Estimated by a model fitted to DFT

P4/mmm TaRu(101) on Fm-3m BaF2(110) by ML-estimated r2SCAN+rVV10 (remark: this method failed a lab check: work of separation) → interfacial work of separation 1.54 J m⁻²
Hf(0001) on ZrO2(−111) (baddeleyite structure) by ML-estimated r2SCAN+rVV10 (remark: this method failed a lab check: a work of adhesion's change between two substrates) → interfacial work of separation 2.43 J m⁻²
film of orthorhombic Nb₅B₆ (010) on tetragonal YB₄ (001) by ML-estimated r2SCAN+rVV10 → interfacial work of separation 5.24 J m⁻²
P21/m TiS3(001) on F-43m ZrCoBi(100) by ML-estimated r2SCAN+rVV10 → interfacial work of separation 1.36 J m⁻²
film of orthorhombic PbBr₂ (001) on trigonal CaMg₂N₂ (0001) by ML-estimated r2SCAN+rVV10 → interfacial work of separation 0.56 J m⁻²
film of orthorhombic Cu₃Sn (001) on trigonal MgBe₂N₂ (101̄1) by ML-estimated r2SCAN+rVV10 (remark: this method failed a lab check: work of separation) → interfacial work of separation 0.77 J m⁻²
film of fcc Al (111) on hexagonal LiPd (101̄1) by ML-estimated r2SCAN+rVV10 → interfacial work of separation 2.88 J m⁻²
Mo (110)/ReB₂ (101̄0) by ML-estimated r2SCAN+rVV10 (remark: this method has passed no lab check, and failed one on pairs that react) → interfacial work of separation 5.61 J m⁻²
film of rhombohedral Y₂C (101̄4) on tetragonal Pd₄Se (001) by ML-estimated r2SCAN+rVV10 → interfacial work of separation 3.94 J m⁻²
film of β-Mo₂N (001) on rhombohedral KPrS₂ (101̄4) by ML-estimated r2SCAN+rVV10 (remark: this method failed a lab check: work of separation) → interfacial work of separation 1.23 J m⁻²
film of CsCl-type PrCd (100) on cubic CuI (100) by ML-estimated r2SCAN+rVV10 (remark: this method failed a lab check: work of separation) → interfacial work of separation 1.86 J m⁻²
Cu(001) on RhSi(001) (FeSi structure) by ML-estimated r2SCAN+rVV10 (remark: this method has passed no lab check, and failed one on pairs that react) → interfacial work of separation 2.86 J m⁻²
film of tetragonal PdHg (110) on L12 ScRh₃ (110) by ML-estimated r2SCAN+rVV10 → interfacial work of separation 2.75 J m⁻²
film of cubic SrHg (100) on cubic AlAs (100) by ML-estimated r2SCAN+rVV10 (remark: this method failed a lab check: work of separation) → interfacial work of separation 1.91 J m⁻²
Fm-3m LaS(100) on Pnma YF3(010) by ML-estimated r2SCAN+rVV10 (remark: this method failed a lab check: work of separation) → interfacial work of separation 0.76 J m⁻²
film of monoclinic Cu₂SiSe₃ (010) on fluorite CaF₂ (110) by ML-estimated r2SCAN+rVV10 → interfacial work of separation 0.89 J m⁻²
film of hexagonal CuScO₂ (112̄0) on orthorhombic AlInN₂ (100) [wurtzite (11-20)] by ML-estimated r2SCAN+rVV10 → interfacial work of separation 1.83 J m⁻²
film of hexagonal Pd₂Ge (112̄1) on orthorhombic ZrSi (001) by ML-estimated r2SCAN+rVV10 → interfacial work of separation 3 J m⁻²
film of cubic AuZn (100) on hexagonal BaNiO₃ (112̄0) by ML-estimated r2SCAN+rVV10 (remark: this method failed a lab check: work of separation) → interfacial work of separation 1.75 J m⁻²
P63mc CdSe(10-10) on Fm-3m BaS(100) by ML-estimated r2SCAN+rVV10 → interfacial work of separation 0.57 J m⁻²
film of tetragonal Mo₃B₂ (201) on hexagonal Co (0001) by ML-estimated r2SCAN+rVV10 → interfacial work of separation 4.74 J m⁻²
film of trigonal La₂O₃ (0001) on orthorhombic Ge₂ON₂ (100) by ML-estimated r2SCAN+rVV10 → interfacial work of separation 2.15 J m⁻²
film of orthorhombic ScSi (010) on bcc Nb (111) by ML-estimated r2SCAN+rVV10 → interfacial work of separation 3.04 J m⁻²
film of cubic RuAl (100) on tetragonal Mo₃B₂ (100) by ML-estimated r2SCAN+rVV10 → interfacial work of separation 5.72 J m⁻²